These calculated values have been blurred a little, so none is exact

We ran approximate HSE06 on the La_Zr substitutional defect and a single Ge atom replacing Zr on neighbouring sites in monoclinic ZrO2 (remark: the host may rearrange around Ge_Zr–La_Zr(+1)) and found that its transition level above valence band (+1/0) is 0.45 eV.